Machine-learning estimates, not calculations

Compound & Method & Remark & Result \\
\hline
film of La(100) (Fm-3m) on Co2B(101) (I4/mcm) & estimated r2SCAN+rVV10 & - & ideal work of separation (W_sep) 3.63 J/m² \\
film of Ta2Ni(110) (I4/mcm) on YPt3(111) (Pm-3m) & estimated r2SCAN+rVV10 & - & ideal work of separation (W_sep) 4.82 J/m² \\
P-43m Cu3NbS4(110) on P63/mmc Li3P(10-10) & estimated r2SCAN+rVV10 & - & ideal work of separation (W_sep) 1.09 J/m² \\
film of YNi2(110) (Fd-3m) on Ag4SiO4(111) (P4_2/n) & estimated r2SCAN+rVV10 & this method failed a lab check: work of separation & ideal work of separation (W_sep) 3.26 J/m² \\
film of Ni3Sn4(100) (C2/m) on Nb2C(100) (Pnma) & estimated r2SCAN+rVV10 & - & ideal work of separation (W_sep) 4.14 J/m² \\
film of LiZn(100) (Fd-3m) on LaAlO3(110) (Pm-3m) & estimated r2SCAN+rVV10 & this method failed a lab check: work of separation & ideal work of separation (W_sep) 1.11 J/m² \\
film of Co2MnSi(111) (Fm-3m) on Pt3Te4(0001) (R-3m) & estimated r2SCAN+rVV10 & - & ideal work of separation (W_sep) 2.53 J/m² \\
film of Ir3Si(001) (I4/mcm) on CrB(010) (Cmcm) & estimated r2SCAN+rVV10 & - & ideal work of separation (W_sep) 5.44 J/m² \\
film of ScTaO4(010) (P2/c) on BeS(100) (F-43m) & estimated r2SCAN+rVV10 & - & ideal work of separation (W_sep) 2.01 J/m² \\
P63/mmc Ta2AlC(0001) on R-3m MoB2(10-14) & estimated r2SCAN+rVV10 & - & ideal work of separation (W_sep) 5.11 J/m² \\
Ce(001) on KMgF3(110) (cubic perovskite structure) & estimated r2SCAN+rVV10 & this method failed a lab check: a work of adhesion's change between two substrates & separation work 0.94 J/m² \\
film of Ta2B(001) (I4/mcm) on KF(100) (Fm-3m) & estimated r2SCAN+rVV10 & this method failed a lab check: work of separation & ideal work of separation (W_sep) 0.43 J/m² \\
film of Ni2Si(101) (Pnma) on NbB(010) (Cmcm) & estimated r2SCAN+rVV10 & - & ideal work of separation (W_sep) 4.74 J/m² \\
Fm-3m La(111) on P63/mmc Sr(10-11) & estimated r2SCAN+rVV10 & - & ideal work of separation (W_sep) 1.1 J/m² \\
Fm-3m Co2FeAl(111) on Fd-3m LaRh2(111) & estimated r2SCAN+rVV10 & - & ideal work of separation (W_sep) 3.07 J/m² \\
film of Bi4Se3(0001) (R-3m) on ZrMo2(110) (Fd-3m) & estimated r2SCAN+rVV10 & - & ideal work of separation (W_sep) 2.9 J/m² \\
R-3m Sr3V2O8(01-12) on R-3 ZnSnF6(01-12) & estimated r2SCAN+rVV10 & - & ideal work of separation (W_sep) 0.85 J/m² \\
film of V(110) (Im-3m) on Mo3Ge(100) (Pm-3n) & estimated r2SCAN+rVV10 & - & ideal work of separation (W_sep) 4.98 J/m² \\
film of PbS(100) (Fm-3m) on WS2(0001) (P6_3/mmc) & estimated r2SCAN+rVV10 & - & ideal work of separation (W_sep) 0.37 J/m² \\
film of Ta3B2(111) (P4/mbm) on HfN(100) (Fm-3m) & estimated r2SCAN+rVV10 & - & ideal work of separation (W_sep) 2.9 J/m² \\
Ni(111) bonded to CeO2(110) & estimated r2SCAN+rVV10 & this method failed a lab check: a work of adhesion's change between two substrates & separation work 1.65 J/m² \\
film of MoP(10-10) (P-6m2) on RbDyS2(10-11) (R-3m) & estimated r2SCAN+rVV10 & this method failed a lab check: work of separation & ideal work of separation (W_sep) 0.66 J/m² \\
Ba(110) on B-ended HfB2(0001) (aluminium diboride structure) & estimated r2SCAN+rVV10 & this method has passed no lab check, and failed one on pairs that react & separation work 3.14 J/m² \\
Fm-3m Co2MnSi(110) on I4/mmm TiGa3(001) & estimated r2SCAN+rVV10 & - & ideal work of separation (W_sep) 3.65 J/m² \\